Properties predicted by machine learning for real and hypothetical materials (not first-principles results)

compound & space group & system & theory & remark & transition level above valence band (0/-1) [eV] \\
\hline
rhombohedral KTaN$_2$ & R$\bar{3}$m & tantalum-on-potassium antisite (TaK) & ML-r2SCAN with HSE06 band edges & further charges may be stable & 1.9 \\
monoclinic RbBSe$_3$ & P2$_1$/c & nitrogen-on-selenium substitution (NSe) & ML-r2SCAN+rVV10 with HSE06 band edges & further charges may be stable & 0.9 \\
tetragonal MgBeSn$_2$As$_4$ & I$\bar{4}$ & lithium-on-beryllium substitution (LiBe) & ML-r2SCAN+rVV10 with HSE06 band edges & further charges may be stable & 0.0 \\
Mg3ZnO4 & Cm & Cr on Zn's site & ML-HSE & further charges may be stable & 4.6 \\
tetragonal Ba$_4$Al$_2$Te$_2$Se$_5$ & P4/mbm & potassium-on-barium substitution (KBa) & ML-r2SCAN+rVV10 with HSE06 band edges & further charges may be stable & 0.5 \\
cubic GaAl$_3$N$_4$ & P$\bar{4}$3m & beryllium-on-gallium substitution (BeGa) & ML-HSE & further charges may be stable & 0.9 \\
monoclinic K$_3$NaSi$_4$ & P2$_1$/c & vacancy on the potassium sublattice (VK) & ML-HSE & further charges may be stable & 0.2 \\
tetragonal Zr$_2$Pt$_2$GaSb & I$\bar{4}$2d & scandium-on-antimony substitution (ScSb) & ML-HSE & further charges may be stable & 0.3 \\
Sr2SnO4 & I4/mmm & N on O's site & ML-r2SCAN with HSE06 band edges & further charges may be stable & 2.1 \\
Sr3LaScN4 (strontium lanthanum scandium nitride) & Cm, no. 8 & V_{La} & ML-HSE & further charges may be stable & 1.0 \\
tetragonal Sr$_2$RhTaO$_6$ & I4/m & titanium-on-tantalum substitution (TiTa) & ML-r2SCAN with HSE06 band edges & further charges may be stable & 0.5 \\
tetragonal Rb$_2$HgSiSe$_4$ & I$\bar{4}$2m & calcium-on-rubidium substitution (CaRb) & ML-HSE & further charges may be stable & 2.3 \\
monoclinic CdP$_4$ & P2$_1$/c & germanium-on-phosphorus substitution (GeP) & ML-HSE & further charges may be stable & 0.0 \\
monoclinic Ca$_3$AlN$_3$ & P2$_1$/c & lithium-on-calcium substitution (LiCa) & ML-r2SCAN with HSE06 band edges & further charges may be stable & 0.6 \\
rhombohedral TiV$_4$O$_{12}$ & R$\bar{3}$ & nitrogen-on-oxygen substitution (N$_{\mathrm{O}}$) & ML-HSE & further charges may be stable & 1.7 \\
rhombohedral Tl$_7$Sc$_9$O$_{24}$ & R$\bar{3}$ & chlorine-on-oxygen substitution (ClO) & ML-r2SCAN with HSE06 band edges & further charges may be stable & 2.7 \\
monoclinic AsSeF & P2$_1$/m & nitrogen-on-selenium substitution (NSe) & ML-HSE & further charges may be stable & 0.9 \\
CaMg(CO3)2 & R-3 & Li on Mg's site & ML-HSE & further charges may be stable & 0.8 \\
Y2Mo4O15 & P21/c & Zn on Y's site & ML-r2SCAN with HSE06 band edges & further charges may be stable & 1.5 \\
CuCdGaTe3 & Cm & Ga on Te's site & ML-DD-RSH-CAM & further charges may be stable & 0.7 \\
tetragonal PrOBr & P4/nmm & tellurium-on-bromine substitution (TeBr) & ML-HSE & further charges may be stable; 4f levels left out & 2.1 \\
tetragonal BaCuSeF & P4/nmm & sulfur-on-fluorine substitution (SF) & ML-HSE & further charges may be stable & 0.0 \\
monoclinic Au$_2$SnS$_2$ & P2$_1$/c & vacancy on the gold sublattice (VAu) & ML-HSE & further charges may be stable & 0.1 \\
monoclinic Sr$_5$As$_2$S$_2$ & P2$_1$/c & zinc-on-arsenic substitution (ZnAs) & ML-r2SCAN+rVV10 with HSE06 band edges & further charges may be stable & 1.3 \\